# Estimates from a network trained on simulations for possibly hypothetical materials

Q: What does ML-r2SCAN give for Ti3Ga4Co5Ni4Au2 (Imm2)?
A: The absorption cross section per unit volume of a small sphere in water from 400 to 700 nm is 10.8 μm²/μm³.

Q: What does ML-r2SCAN give for NiFe2Ag (P63/mmc)?
A: The hyperbolic bandwidth is 0.000 eV.

Task: estimate the ML-r2SCAN result for Rb3NaTa4O12 (P-1).
Answer: total infrared intensity 24598 km/mol

Task: estimate the ML-r²SCAN+rVV10 result for BiHf2Te4 (Pn-3).
Answer: L* value 69.2

Q: What does ML-r2SCAN give for SrMg2Ge2O7 (I4/mmm)?
A: The electron eff. mass (ab plane) is 0.30 m_e.

Task: estimate the ML-r2SCAN result for SrIr3Ge3 (I4/mmm).
Answer: hyperbolic bandwidth 0.000 eV

Q: What does ML-r2SCAN give for SnO(TeO3) (Ima2)?
A: The effective mass of holes in the c direction is 3.4 m_e.

Task: estimate the ML-r2SCAN result for Ti2ReB3 (Pnma).
Answer: 12 component of the elastic stiffness tensor in Voigt notation 146 GPa